# Predictions of a model fitted to DFT for materials that may not exist (not calculations)

According to ML-r2SCAN, crystalline Ti3RuC4 on amorphous HfO2 with 4.5 O/nm² between them (remark: a learned potential made the glass) has a unrelaxed work of separation of 3.54 J/m².
According to ML-PBEsol+U, Sn16O31 in Amm2 has an electronic permittivity of 4.59.
At the ML-r2SCAN+U and HSE06 level, Ti2(SeO4)3 in P2221 shows a static dielectric constant of 14.1.
According to ML-r2SCAN, amorphous AlLaSiOx (Al:La:Si = 66:17:17) (remark: a learned potential made the glass) has a predicted gap with tail states of 4.24 eV.